Learned estimates of DFT results for materials that may not exist (not first-principles results):

Crystal & Symmetry & Functional & Incompressibility [GPa] \\
\hline
MnSn2O6 & P42/mnm & ML-r²SCAN+U & 221 \\
Zr$_{5}$SiSb$_{3}$ & P6$_{3}$/mcm & ML-DFT (r2SCAN) & 123 \\
NaGaP & P$\bar{3}$m1 & ML-r²SCAN+rVV10 & 32.4 \\
SrCaAuMg & Cmcm & ML-DFT (r2SCAN) & 30.9 \\
Ni$_{4}$Cu$_{2}$Zn & C2/m & ML-DFT (r2SCAN) & 188 \\
TiNb$_{2}$AlB$_{8}$ & P3 & ML-DFT (r2SCAN) & 248 \\
Mo$_{3}$O$_{8}$ & P4$_{2}$/mcm & ML-r²SCAN+U & 162 \\
Lu$_{6}$Zr$_{21}$C$_{26}$ & I4mm & ML-DFT (r2SCAN) & 201 \\
MgScGaSe4 & Pnma & ML-DFT (r2SCAN) & 57 \\
VWTa$_{2}$ & Fm$\bar{3}$m & ML-DFT (r2SCAN) & 212 \\
ReScB & Cmcm & ML-DFT (r2SCAN) & 200 \\
TiTa$_{3}$N$_{4}$ & P$\bar{6}$m2 & ML-DFT (r2SCAN) & 339 \\
Ga$_2$PbPtBa$_2$ & Fmmm, No. 69 & ML-DFT (r2SCAN) & 43.2 \\
Zr$_{9}$Nb$_{2}$Ge$_{3}$Rh$_{6}$ & Pmm2 & ML-DFT (r2SCAN) & 161 \\
Sr$_{5}$Zn$_{9}$Cu$_{16}$ & Imm2 & ML-DFT (r2SCAN) & 74 \\
GdF$_{3}$ & R$\bar{3}$c & ML-r²SCAN+U & 40.8 \\
Sc$_{2}$ZrAgO & P4/mmm & ML-DFT (r2SCAN) & 125 \\
Y$_{2}$TiGaN & P4/mmm & ML-DFT (r2SCAN) & 107 \\
PbCaF$_{6}$ & Fm$\bar{3}$m & ML-DFT (r2SCAN) & 58 \\
bobjonesite (VO(SO$_{4}$)·3H$_{2}$O) & - & ML-r²SCAN+U & 37.5 \\
Zn2GaCr3Te8 & R-3m & ML-r²SCAN+rVV10 & 59 \\
Ag$_{8}$O$_{2}$N$_{3}$ & C2/m & ML-DFT (r2SCAN) & 76 \\
Fr$_{4}$TiSiAs$_{4}$ & Cm & ML-DFT (r2SCAN) & 16.7 \\
Sr$_{24}$Co$_{5}$AlO$_{36}$ & P$\bar{3}$ & ML-r²SCAN+U & 98 \\
YbCu$_{3}$O$_{2}$(SeO$_{3}$)$_{2}$Cl & Pmmn & ML-DFT (r2SCAN) & 84 \\
PtCu$_{8}$Au$_{2}$ & Immm & ML-DFT (r2SCAN) & 164 \\
HfZr8Ir3B12 & P2221 & ML-DFT (r2SCAN) & 227 \\
MgPd2Ga & Fm-3m & ML-DFT (r2SCAN) & 134 \\
YSn & Cmcm & ML-DFT (r2SCAN) & 70 \\
SrAg$_{4}$Mg & P$\bar{6}$m2 & ML-DFT (r2SCAN) & 61 \\
Ba$_{2}$Pm$_{2}$PS$_{2}$F$_{9}$ & P$\bar{1}$ & ML-r²SCAN+rVV10 & 54 \\
BaSb$_{2}$Te$_{3}$ & Immm & ML-r²SCAN+rVV10 & 37.3 \\